Machine-learning estimates for real and hypothetical materials.

With ML-DFT (r2SCAN), we obtain for amorphous (B$_{2}$O$_{3}$)$_{0.276}$(SiO$_{2}$)$_{0.359}$(WO$_{3}$)$_{0.262}$(P$_{2}$O$_{5}$)$_{0.103}$ (remark: a learned potential made the glass) an ε(0) of 5.05.

With ML-DFT (r2SCAN), we obtain for amorphous Sc50B37La13 oxide (remark: a learned potential made the glass) an ε(0) of 14.5.

With ML-DFT (r2SCAN), we obtain for amorphous Ga$_{2}$O$_{3}$–ZnO (73.9 mol% Ga$_{2}$O$_{3}$, 26.1 mol% ZnO) (remark: a learned potential made the glass) an ε(0) of 11.4.

With ML-DFT (r2SCAN), we obtain for amorphous As$_{22}$Sb$_{30}$Se$_{48}$ (at.%) (remark: a learned potential made the glass) an ε(0) of 22.2.

Calculations on amorphous (ZrO$_{2}$)$_{0.628}$(TiO$_{2}$)$_{0.191}$(Y$_{2}$O$_{3}$)$_{0.064}$(HfO$_{2}$)$_{0.117}$ with ML-DFT (r2SCAN) (remark: a learned potential made the glass) yield an ε(0) of 23.5.

Calculations on amorphous (SiO$_{2}$)$_{0.54}$(ZnO)$_{0.29}$(HfO$_{2}$)$_{0.17}$ with ML-DFT (r2SCAN) (remark: a learned potential made the glass) yield an ε(0) of 7.8.

Calculations on amorphous Al$_{73}$Cr$_{20}$O$_{7}$ (at.%, mass density 2.239 g cm⁻³) with ML-DFT (r2SCAN) (remark: a learned potential made the glass) yield an ε(0) of 15.5.

Calculations on amorphous (Al$_{2}$O$_{3}$)$_{0.636}$(SiO$_{2}$)$_{0.305}$(K$_{2}$O)$_{0.059}$ with ML-DFT (r2SCAN) (remark: a learned potential made the glass) yield an ε(0) of 7.34.

Calculations on amorphous Zr62Ti15Y14Si9 oxide with ML-DFT (r2SCAN) (remark: a learned potential made the glass) yield an ε(0) of 21.2.

Calculations on amorphous Si61Al22La17 oxide with ML-DFT (r2SCAN) (remark: a learned potential made the glass) yield an ε(0) of 7.6.

Calculations on amorphous Si45Al37Ti18 oxide with ML-DFT (r2SCAN) (remark: a learned potential made the glass) yield an ε(0) of 6.91.

With ML-DFT (r2SCAN), we obtain for amorphous (GeO$_{2}$)$_{0.656}$(HfO$_{2}$)$_{0.271}$(Bi$_{2}$O$_{3}$)$_{0.042}$(TiO$_{2}$)$_{0.031}$ (remark: a learned potential made the glass) an ε(0) of 10.3.

Calculations on amorphous (SiO$_{2}$)$_{0.494}$(CaO)$_{0.356}$(Al$_{2}$O$_{3}$)$_{0.149}$ with ML-DFT (r2SCAN) (remark: a learned potential made the glass) yield an ε(0) of 7.7.

With ML-DFT (r2SCAN), we obtain for amorphous (SiO$_{2}$)$_{0.551}$(B$_{2}$O$_{3}$)$_{0.124}$(HfO$_{2}$)$_{0.18}$(TiO$_{2}$)$_{0.146}$ (remark: a learned potential made the glass) an ε(0) of 6.33.

With ML-DFT (r2SCAN), we obtain for amorphous Ga$_{2}$O$_{3}$–In$_{2}$O$_{3}$–ZnO (59.8 mol% Ga$_{2}$O$_{3}$, 27.1 mol% In$_{2}$O$_{3}$, 13.1 mol% ZnO) (remark: a learned potential made the glass) an ε(0) of 12.9.

Calculations on amorphous (Ta$_{2}$O$_{5}$)$_{0.482}$(La$_{2}$O$_{3}$)$_{0.304}$(HfO$_{2}$)$_{0.214}$ with ML-DFT (r2SCAN) (remark: a learned potential made the glass) yield an ε(0) of 20.4.